Learned estimates of DFT results for materials that may not exist (not first-principles results):

At the ML-r²SCAN level, BaCa3Mg4 [P3] shows a bulk modulus of 21.4 GPa.